- orthorhombic NiSi(111)/cubic Rb₂Te(111), coincidence cell 3: ML-r²SCAN+rVV10 potential step due to the interface dipole 3.05 eV
- Mg₅Pd₂ in P2/m: ML-r²SCAN rms band velocity at the Fermi level 8.6 ×10⁵ m/s
- Co2VSi2 in P4/mbm: ML-r²SCAN degree of spin polarization of the current -1 %
- Tl₄Ti₃S₁₄ in C2/c: ML-r²SCAN+rVV10 and r²SCAN electron polaron effective mass 2.67 m_0